| compound | space group | theory | hole DOS mass mdh [m_e] |
|---|---|---|---|
| TeH12WC2N2O4 | P-1, no. 2 | ML-r2SCAN+rVV10 | 7.0 |
| Th(CO3)(OH)2 | P2_1, no. 4 | ML-r2SCAN+rVV10 | 6.1 |
| manganese orthostannate | P-1, no. 2 | ML-r2SCAN+rVV10 | 6.6 |
| BeNiPtO4 | Imma, no. 74 | ML-r2SCAN+U | 2.81 |
| CdFe2Te4 | P2_1, no. 4 | ML-DFT (r2SCAN) | 1.79 |
| KTlTe4 | P4/nbm | ML-r2SCAN+rVV10 | 0.71 |
| Li2Ti2CoIrSi2 | P-4m2, no. 115 | ML-DFT (r2SCAN) | 3.56 |
| RbGaH4 | Pnma | ML-DFT (r2SCAN) | 6.0 |
| Ca3Al2Ga4Bi6O21 | R32 | ML-DFT (r2SCAN) | 8.5 |
| Ba2AgErS4 | Fmm2, no. 42 | ML-DFT (r2SCAN) | 1.17 |
| BaNi(CrO4)2 | C2/m | ML-r2SCAN+U | 3.37 |
| La4NbZn2Te3N5 | Cmc2_1, no. 36 | ML-DFT (r2SCAN) | 1.22 |